| Formula | Symmetry | Case | Functional | Valence band maximum below the vacuum level [eV] |
|---|---|---|---|---|
| Ca1 Mn1 O6 Si2 | C2/c | (110) face | ML-r²SCAN | 5.5 |